Estimated by a model fitted to DFT

{"formula": "zinc-blende InP", "sg": "F-43m", "case": "nearest-neighbor pair of substitutional P on the In sublattice and As on the In site", "xc": "ML-predicted HSE06", "binding energy (positive if they attract) (As_In(0) + P_In(+1) → As_In–P_In(+1)) [eV]": 0.58}
{"formula": "SiC", "sg": "P63mc", "case": "vacancy-mediated Ru_C (V_C partner) [+1], 4H", "xc": "ML-predicted HSE06", "hopping barrier for long-range diffusion [eV]": 4.13}
{"formula": "monoclinic HfO2", "sg": "P21/c", "case": "extra Ni atom between lattice sites as a nearest neighbour of Al on the Hf sublattice", "xc": "ML-estimated HSE06", "binding energy of the pair in charge state -1 [eV]": 0.86}
{"formula": "monoclinic ZrO2", "case": "As_O-Zn_Zr pair", "xc": "estimated HSE06", "equilibrium binding energy at the host's own trapped hole's level [eV]": 2.09}
{"formula": "wurtzite GaN", "case": "Re substituting for Ga as a nearest neighbour of the Mg_Ga substitutional defect", "xc": "surrogate HSE06", "complex binding energy, Mg_Ga(-1) + Re_Ga(+2) → Mg_Ga–Re_Ga(+1) [eV]": 1.02}
{"formula": "TiO2", "case": "interstitial Ta atoms in the +5 charge state, anatase", "xc": "ML-estimated r2SCAN", "diffusion barrier [eV]": 2.26}
{"formula": "bixbyite In2O3", "sg": "Ia-3", "case": "Na interstitial as a nearest neighbour of the S_O substitutional defect", "xc": "estimated HSE06", "remark": "shallow levels aren't counted", "transition level above valence band (+3/+1) [eV]": 1.24}
{"formula": "α-Al2O3", "sg": "R-3c", "case": "nearest-neighbor pair of substitutional Y on the Al sublattice and a Hf atom occupying an Al site", "xc": "ML-HSE06", "binding energy for E_F pinned at the valence band's top [eV]": -0.1}
{"formula": "diamond cubic Si", "sg": "Fd-3m, No. 227", "case": "defect pair of the vanadium interstitial and the iron interstitial", "xc": "estimated HSE", "association energy for Fe(i) (q = +1) + vanadium(i) (q = +1) ⇌ (Fe(i)–vanadium(i)) (q = +2) (> 0 is attractive) [eV]": 0.24}
{"formula": "zinc-blende ZnSe", "case": "K_i-Ni_i pair", "xc": "surrogate HSE06", "remark": "shallow levels aren't counted", "energy of the +3/+2 transition below the conduction band bottom [eV]": 2.3}
{"formula": "bixbyite Sc2O3", "case": "Fe_Sc-Cr_i complex", "xc": "estimated HSE06", "remark": "shallow levels aren't counted", "transition level above valence band (0/-1) [eV]": 4.42}
{"formula": "wurtzite BeO", "case": "complex of a La atom occupying a Be site and a Fe atom at an interstitial site", "xc": "ML-estimated HSE06", "remark": "shallow levels aren't counted", "transition level above valence band (+4/+3) [eV]": 1.09}
{"formula": "bulk 2H-MoS2", "case": "titanium replacing a molybdenum atom paired with tungsten substituting for molybdenum", "xc": "estimated HSE06", "remark": "shallow levels aren't counted", "0/-1 level below the conduction band minimum [eV]": 1.29}
{"formula": "h-BN", "sg": "P63/mmc", "case": "C on B's site next to Nb on B's site", "xc": "ML-predicted HSE06", "remark": "shallow levels aren't counted", "transition level above valence band (0/-1) [eV]": 4.55}
{"formula": "LiTaO3", "sg": "R3c", "case": "interstitial Te diffusion, rhombohedral, charge +2", "xc": "estimated r2SCAN", "hopping barrier for long-range diffusion [eV]": 1.58}
{"formula": "alpha-quartz SiO2", "case": "P at a site normally held by Si paired with a single Fe interstitial at nearest-neighbour distance", "xc": "surrogate HSE06", "energy gain upon P_Si(0) + Fe_i(0) → P_Si–Fe_i(0) [eV]": 1.28}
{"formula": "CuAu-type InGaAs2", "case": "nearest-neighbor pair of Zr substituting for In and a Na atom occupying an In site, an ordered alloy", "xc": "estimated HSE06", "neutral binding energy [eV]": 1.03}
{"formula": "orthorhombic YF3", "case": "interstitial Co in charge state +1", "xc": "ML-estimated r2SCAN", "migration barrier [eV]": 1.29}
{"formula": "HfZrO4", "sg": "Pc", "case": "one Sc atom in place of a host Hf atom with a single As atom replacing Zr as its nearest neighbour, an ordered alloy", "xc": "ML-estimated HSE06", "energy lowering upon pairing, As_Zr(-1) + Sc_Hf(-1) → As_Zr–Sc_Hf(-2) [eV]": 0.03}
{"formula": "β-Ga2O3", "case": "I at an O site paired with La replacing a Ga atom", "xc": "ML-predicted HSE06", "charge-conserving binding energy for I_O(+2) + La_Ga(0) → I_O–La_Ga(+2) [eV]": 0.29}
{"formula": "rutile SnO2", "sg": "P42/mnm", "case": "complex of a V_O vacancy and an extra, interstitial nickel atom", "xc": "ML-HSE06", "binding energy (positive if they attract) (between neutral defects) [eV]": 0.9}
{"formula": "rhombohedral perovskite LaAlO3", "case": "single B atom replacing Al in the first coordination shell of a single Lu atom replacing Al", "xc": "estimated HSE06", "binding energy (positive if they attract) (B_Al(0) + Lu_Al(0) → B_Al–Lu_Al(0)) [eV]": 0.29}
{"formula": "YOF", "sg": "R-3m", "case": "interstitially diffusing Fe [+3], rhombohedral", "xc": "surrogate r2SCAN", "hopping barrier for long-range diffusion [eV]": 1.58}
{"formula": "InGaZnO4", "sg": "P2/m", "case": "Li interstitial next to a single Be atom replacing Zn, an ordered alloy", "xc": "ML-predicted HSE06", "binding energy (positive if they attract) (Be_Zn(0) + Li_i(+1) → Be_Zn–Li_i(+1)) [eV]": 0.24}